Machine-learning estimates, not calculations

4H-SiC, Be on the Si site next to a Mn_i interstitial by estimated HSE06 -> binding energy for E_F pinned at the valence band's top 2.96 eV
diamond cubic Si in Fd-3m, nearest-neighbour pair of substitutional Ag on the Si site and an extra F atom between lattice sites by surrogate HSE06 -> energy released by the reaction Ag_Si(0) + F_i(-1) → Ag_Si–F_i(-1) 1.09 eV
baddeleyite-type HfO2, Fe on Hf's site next to interstitial Fe by surrogate HSE06 (remark: shallow levels aren't counted) -> distance of the -1/-2 level below the conduction band 1.34 eV
TiSi2, Nb on Si moving with a neighbouring V_Si, C54 by estimated r2SCAN -> long-range migration barrier 1.79 eV
MgO in Fm-3m, interstitial F and In occupying one Mg site on neighbouring sites by surrogate HSE06 (remark: shallow levels aren't counted) -> ε(+1/0) − E_V 0.62 eV
cubic diamond (C), first-neighbour pair formed by one Sb atom in place of a host C atom and F on the C sublattice by surrogate HSE06 -> complex binding energy, F_C(-1) + Sb_C(+1) → F_C–Sb_C(0) 5.1 eV
tungstenite (WS2) in P63/mmc, complex of Mg substituting for W and the Sb_W substitutional defect at nearest-neighbour separation by ML-HSE06 -> binding energy evaluated at the valence band's top 0.52 eV
sphalerite-type CdTe, As replacing a Cd atom paired with a Nb atom occupying a Cd site by surrogate HSE06 -> pair binding energy at total charge +2 -0.06 eV